Surrogate-model predictions

α-Pt2Si (101)/tetragonal Ta2Si (211) by ML-r2SCAN+rVV10 → ideal work of separation 3.64 J/m^2
I4/mcm Ta2B(001) on P4/mmm SrNb4O6(001) by ML-r2SCAN+rVV10 → ideal work of separation 3.21 J/m^2
Fm-3m MgO(100) on I4/mmm Rb2HgO2(001) by ML-r2SCAN+rVV10 → ideal work of separation 0.37 J/m^2
Pm-3m ScAl3(110) on Cmcm YGe3(021) by ML-r2SCAN+rVV10 → ideal work of separation 2.25 J/m^2